Within ML-r2SCAN, Be2LuRuO6 [P21/c] is found to have a CBM effective mass of 3 m₀.
Au5Pt4 [I4/mmm] was studied in ML-r2SCAN, where its predicted energy band gap equals 0.0 eV.